Estimates from a network trained on simulations for real and hypothetical materials (not calculations)

Na₃Li₂Mg₂CuF₁₂ (space group No. 5), migration of the Na vacancy, ion charge: 2, path: the easiest / ML-HSE06 on a learned potential's paths / migration barrier: 0.56 eV
AlGa₃N₄(010) [wurtzite (11-20)]/Si₃Ge(112) [diamond structure (110)] stack / ML-r²SCAN+rVV10 with HSE06 band edges / valence offset (film less substrate): -2.19 eV
Mg₈ZnN₆ (space group No. 193), substitutional Fe on the Mg site (FeMg) / an ML model of the study of a defect (r²SCAN, against HSE06's band edges, with one trapped carrier's self-interaction removed) (remark: further charges may be stable) / defect's formation energy in mid-gap, under the growth that favours it: 0.55 eV
stack with a mixed oxide of barium (50%) and calcium (50%) between amorphous SiO₂ and amorphous HfO₂ / ML-r2SCAN (remark: a learned potential made the glass; this method failed a lab check; the HfO2 is largely crystalline) / threshold shift: -1.181 V
Ca2PtSnO6 (space group P21/c) / ML-r²SCAN+U+rVV10 / bulk modulus: 180 GPa
HoNb₆S₈ (space group No. 225) / ML-r²SCAN, quasi-harmonic to first order / mean linear thermal expansion at 300 K by r2SCAN: 8.7 10⁻⁶/K
(ZrO₂)₀.₇₉₅(P₂O₅)₀.₂₀₅ glass / ML-r²SCAN+rVV10 (remark: a learned potential made the glass) / Young's modulus: 94 GPa
amorphous B₂Ca₂O₅/Ge₇Sn insulator-semiconductor interface / ML-r²SCAN with hybrid band edges (remark: a learned potential made the glass; this method failed a lab check) / electron barrier: 3.75 eV